Neural-network predictions for possibly hypothetical materials (not calculations).

## Cs₄F₁₂Mg₃Zn (space group #166)
ML-r2SCAN shifted to the HSE06 gap results
efficiency of an ideal solar cell 0.5 μm thick by direct absorption: 0.0 %

## Cu₃Ni₃S₈Sc₂Se₄Y (space group #6)
ML-r2SCAN+rVV10 results
lead of parallel spins over the best other order: -17 meV per magnetic atom

## Al₁₃Mg₁₆ (space group #8)
ML-r²SCAN results
states at Fermi level with spin-orbit coupling: 0.345 per eV per atom

## FePb₂Sb (space group #11)
ML-r2SCAN+rVV10 results
cohesive energy: 3.31 eV/atom